{"formula": "copper aluminum diselenide (110)/Ag2BaSnS4(001) stack", "xc": "ML-r²SCAN+rVV10 with HSE06 band edges", "VBM of CuAlSe2 relative to Ag2BaSnS4 [eV]": -0.27}
{"formula": "P-4m2 InGaSb2(100) [zincblende (110)] on P2/c MgWO4(010)", "xc": "ML-r²SCAN+rVV10 with HSE06 band edges", "VBM of InGaSb2 relative to MgWO4 [eV]": 3.46}
{"formula": "silver aluminum telluride (101)/lead selenide (100) stack", "xc": "ML-r²SCAN+rVV10 with HSE06 band edges", "VBM of AgAlTe2 relative to PbSe [eV]": -0.31}
{"formula": "Cmc21 Rb2S3(010) on P3221 SiO2(01-11)", "xc": "ML-r²SCAN+rVV10 with HSE06 band edges", "VBM of Rb2S3 relative to SiO2 [eV]": 4.31}